A fitted model's guesses for materials that may not exist (not calculations).

Formula  Space group  Theory  Result
hexagonal Sn<sub>3</sub>MgLa<sub>5</sub>  P6<sub>3</sub>/mcm  ML-r2SCAN  bare plasma frequency ω<sub>pl</sub> 2.0 eV
rhombohedral Au<sub>4</sub>Mg<sub>2</sub>YCa  R-3m  ML-r2SCAN  bare plasma frequency ω<sub>pl</sub> 5.7 eV
monoclinic Cr<sub>3</sub>Tl<sub>2</sub>Se<sub>6</sub>  C2/m  ML-r2SCAN  bare plasma frequency ω<sub>pl</sub> 1.9 eV
monoclinic Au<sub>3</sub>Cr<sub>4</sub>Zr<sub>2</sub>C<sub>3</sub>  C2/c  ML-r2SCAN  bare plasma frequency ω<sub>pl</sub> 1.7 eV
tetragonal Pd<sub>2</sub>ZrLa  P4/mmm  ML-r2SCAN  bare plasma frequency ω<sub>pl</sub> 4.7 eV
orthorhombic Zn<sub>2</sub>PdZr  Cmcm  ML-r2SCAN  bare plasma frequency ω<sub>pl</sub> 3.9 eV
trigonal SnCo<sub>6</sub>Al<sub>2</sub>Ti<sub>3</sub>Mg<sub>20</sub>  P-3m1  ML-r2SCAN  bare plasma frequency ω<sub>pl</sub> 2.1 eV
rhombohedral Au<sub>4</sub>CuIn<sub>3</sub>TiSr  R-3m  ML-r2SCAN  bare plasma frequency ω<sub>pl</sub> 3.5 eV
orthorhombic TaGa<sub>2</sub>O<sub>3</sub>  Pbca  ML-r2SCAN  bare plasma frequency ω<sub>pl</sub> 3.8 eV
orthorhombic Pt<sub>3</sub>Cu<sub>8</sub>Al<sub>4</sub>Ti  Imm2  ML-r2SCAN  bare plasma frequency ω<sub>pl</sub> 3.7 eV
Hf3O  I-4  ML-r2SCAN, from the Fermi surface  mean free-carrier plasma frequency ω<sub>pl</sub> 1.7 eV
hexagonal GaCrMg<sub>2</sub>  P6<sub>3</sub>/mmc  ML-r2SCAN  bare plasma frequency ω<sub>pl</sub> 3.6 eV
orthorhombic Ir<sub>3</sub>CrSeS<sub>3</sub>  Imm2  ML-r2SCAN, from the Fermi surface  mean free-carrier plasma frequency ω<sub>pl</sub> 2.4 eV
monoclinic PtNiLa<sub>3</sub>  C2/m  ML-r2SCAN  bare plasma frequency ω<sub>pl</sub> 2.4 eV
Hf2RhPt  C2/m  ML-r2SCAN  bare plasma frequency ω<sub>pl</sub> 3.7 eV
rhombohedral AgZn<sub>8</sub>Sc<sub>3</sub>  R3m  ML-r2SCAN  bare plasma frequency ω<sub>pl</sub> 3.3 eV